Neural-network predictions for possibly hypothetical materials (not simulated directly).

Compound & Symmetry & Method & Result \\
\hline
EuTa7O19 & P-6c2 & ML-r2SCAN+rVV10, averaged at 300 K & mean hole effective mass m$_h$* 7 m_0 \\
Rb$_2$Zn$_2$AsP & P$\bar{6}$m2, no. 187 & ML-r2SCAN+rVV10 & m$_h$* 0.4 m_0 \\
LuBeScHfO$_6$ & P2$_1$, no. 4 & ML-DFT-r2SCAN & m$_h$* 3 m_0 \\
Sc$_7$Ge$_3$BiSe$_{15}$ & Pmn2$_1$, no. 31 & ML-r2SCAN+rVV10 & m$_h$* 0.8 m_0 \\
NaLi$_2$PS$_4$ & I$\bar{4}$2m, no. 121 & ML-DFT-r2SCAN & m$_h$* 1.4 m_0 \\
SrCaGa$_4$O$_8$ & Imm2, no. 44 & ML-DFT-r2SCAN & m$_h$* 5 m_0 \\
CrO$_{3}$Si & P1 & ML-r2SCAN+U+rVV10 & m$_h$* 8 m_0 \\
BaSr$_4$Ca$_3$Sn$_4$S$_{16}$ & Cmcm, no. 63 & ML-r2SCAN+rVV10 & m$_h$* 1.6 m_0 \\
WMo$_3$Se$_4$O$_4$ & P$\bar{6}$m2, no. 187 & ML-r2SCAN+rVV10 & m$_h$* 1.0 m_0 \\
Ra9Li3Gd6UTa3O30 & P21/c & ML-DFT-r2SCAN & m$_h$* 4 m_0 \\
CdBSbS & R3m, no. 160 & ML-r2SCAN+rVV10 & m$_h$* 0.32 m_0 \\
BaLa$_2$O$_4$ & P3m1, no. 156 & ML-r2SCAN+rVV10 & m$_h$* 4 m_0 \\
HgCd$_3$F$_8$ & Pm$\bar{3}$m, no. 221 & ML-DFT-r2SCAN & m$_h$* 3 m_0 \\
Ag2Ga2TeS3 & Pnma & ML-HSE06 with spin-orbit coupling where it matters, averaged at 300 K, over all directions & average hole effective mass (HSE06) 0.9 m_0 \\
AcZrScI$_2$F$_8$ & P1, no. 1 & ML-r2SCAN+rVV10 & m$_h$* 2.3 m_0 \\
Ca$_3$CoFeO$_6$ & C2/m, no. 12 & ML-r2SCAN+U & m$_h$* 4 m_0 \\
TeS2 & P2 & ML-r2SCAN+rVV10 & m$_h$* 0.7 m_0 \\
Ce$_2$H$_2$SeO & Pa$\bar{3}$, no. 205 & ML-DFT-r2SCAN & m$_h$* 20 m_0 \\
MoWO$_6$ & P6$_3$mc, no. 186 & ML-DFT-r2SCAN & m$_h$* 2.6 m_0 \\
Sr$_{12}$Bi$_4$PAs$_3$ & Im$\bar{3}$m, no. 229 & ML-r2SCAN+rVV10 & m$_h$* 0.5 m_0 \\
SrGe$_7$Te$_8$ & R3m, no. 160 & ML-HSE06 with spin-orbit coupling where it matters, averaged at 300 K, over all directions & average hole effective mass (HSE06) 0.23 m_0 \\
KEu(AsO$_4$)$_2$·H$_2$O & P2$_1$/c, no. 14 & ML-DFT-r2SCAN & m$_h$* 20 m_0 \\
CaZr(PO$_4$)$_2$ & C2/m, no. 12 & ML-DFT-r2SCAN & m$_h$* 3.2 m_0 \\
BaSeS & Cmcm, no. 63 & ML-r2SCAN+rVV10 & m$_h$* 0.7 m_0 \\